| crystal | space group | case | theory | result |
|---|---|---|---|---|
| Ca$_{3}$SnSe$_{4}$ | P4/mmm, tetragonal | evaluated at temperature T = 300 K | ML-r2SCAN meta-GGA | frequency below which phonons contribute 50% of κ$_{L}$ 78.5 cm-1 |
| GaSbSeS$_{2}$ | Cmc2$_{1}$, orthorhombic | - | ML-r2SCAN meta-GGA | ∂E$_{g}$/∂p -55 meV/GPa |
| CaMg$_{3}$Mn$_{4}$O$_{12}$ | P6$_{3}$/mmc, hexagonal | - | ML-r2SCAN+U | E(lowest non-FM order) − E(FM) -10 meV per magnetic atom |
| I41/a SrZnF4(101) on R3m InSe(0001) | - | - | ML-r2SCAN+rVV10 | dipole-induced potential shift at the interface 0.40 eV |
| Sc$_{3}$ZrIn | C2/m, monoclinic | - | ML-r2SCAN meta-GGA | largest intraband plasma frequency 2.46 eV |
| Be$_{8}$TeSe$_{7}$ | F$\bar{4}$3m, cubic | - | ML-r2SCAN meta-GGA | square of the maximum thickness-mode electromechanical coupling factor 1.02 % |
| VW$_{2}$La$_{7}$ | P2/c, monoclinic | - | ML-r2SCAN meta-GGA | net spin moment 0.001 μ_B/atom |
| Zn$_{6}$MoIr$_{9}$W$_{2}$ | P$\bar{3}$m1, trigonal | - | ML-r2SCAN meta-GGA | smallest intraband plasma frequency 2.89 eV |
| SrMnSi$_{2}$ | Cmcm, orthorhombic | - | ML-r2SCAN meta-GGA | logarithmic volume derivative of the magnetic moment 0.69 |
| Mg$_{3}$MoN$_{4}$ | Pmn2$_{1}$, orthorhombic | - | ML-r2SCAN meta-GGA | volumetric mass density 3.67 g cm⁻³ |
| Hg$_{2}$TeI$_{3}$ | P2$_{1}$/c, monoclinic | - | ML-r2SCAN+D4 | net spin moment 0.000 μ_B/atom |
| LuSc(AlH$_{4}$)$_{6}$ | Fm$\bar{3}$, cubic | - | ML-r2SCAN meta-GGA | net spin moment 0.000 μ_B/atom |
| Sr2NiCo3 | Fmmm | - | ML-r2SCAN meta-GGA | imaginary part of the interband dielectric function at 0.5 eV 29.0 |
| K$_{4}$SrCaSe$_{4}$O$_{16}$ | P2$_{1}$, monoclinic | - | ML-r2SCAN + spin-orbit coupling | valence-band linear Rashba/Dresselhaus spin-splitting coefficient 0.0552 eV Å |
| Al$_{6}$Ga | R$\bar{3}$, rhombohedral | - | ML-r2SCAN meta-GGA | volume-normalized absorption cross section of a small nanosphere in water (400–700 nm) 2.33 μm²/μm³ |
| Mg3NbPt3 | P42/nmc | (001) surface | ML-r2SCAN meta-GGA | isotropic part of the surface stress tensor (positive for tension) 0.92 N/m |